Task: estimate the ML-HSE06 hybrid DFT result for V on Ta's site in Ca4Ta2O9 (P21/c) (remark: further charges may be stable).
Answer: transition level ε(0/-) measured down from the CBM 2.5 eV

Q: What does ML-r2SCAN+rVV10 with HSE06 band edges give for the point defect Sn_Bi in rhombohedral BiInSe3 (R3m) (remark: further charges may be stable)?
A: The transition level ε(0/-) measured down from the CBM is 0.7 eV.

Task: estimate the ML-HSE06 hybrid DFT result for the point defect Mg_Ga in tetragonal CuGa2AsSe2 (I-4m2) (remark: further charges may be stable).
Answer: transition level ε(0/-) measured down from the CBM 0.8 eV

Task: estimate the ML-HSE06 hybrid DFT result for the point defect v_S in orthorhombic germanium(IV) sulfide (Ibam) (remark: further charges may be stable).
Answer: transition level ε(0/-) measured down from the CBM 0.4 eV

Task: estimate the ML-HSE06 hybrid DFT result for N on O's site in BiZrNbO6 (P-31c) (remark: further charges may be stable).
Answer: transition level ε(0/-) measured down from the CBM 2.6 eV

Task: estimate the ML-r2SCAN with HSE06 band edges result for the point defect v_Cd in hexagonal cadmium(II) telluride (P6_3mc) (remark: further charges may be stable).
Answer: transition level ε(0/-) measured down from the CBM 1.2 eV

Task: estimate the ML-DD-RSH-CAM result for the point defect N_S in monoclinic BaBiBS4 (C2/m) (remark: further charges may be stable).
Answer: transition level ε(0/-) measured down from the CBM 2.2 eV

Task: estimate the ML-HSE06 hybrid DFT result for the point defect Fe_Te in monoclinic Bi2Te2O5(TeO3)2 (remark: further charges may be stable).
Answer: transition level ε(0/-) measured down from the CBM 2.9 eV

Q: What does ML-HSE06 hybrid DFT give for the point defect P_i in cubic indium(III) phosphide (F-43m) (remark: further charges may be stable)?
A: The transition level ε(0/-) measured down from the CBM is 0.3 eV.

Task: estimate the ML-HSE06 hybrid DFT result for the point defect B_O in triclinic sodium orthogermanate (P-1) (remark: further charges may be stable).
Answer: transition level ε(0/-) measured down from the CBM 0.8 eV

Task: estimate the ML-r2SCAN+rVV10 with HSE06 band edges result for Np on Na's site in Na3Cr2NpSe6 (C2/m) (remark: further charges may be stable).
Answer: transition level ε(0/-) measured down from the CBM 0.0 eV

Q: What does ML-DD-RSH-CAM give for C on O's site in CdTiTeO6 (P312) (remark: further charges may be stable)?
A: The transition level ε(0/-) measured down from the CBM is 1.1 eV.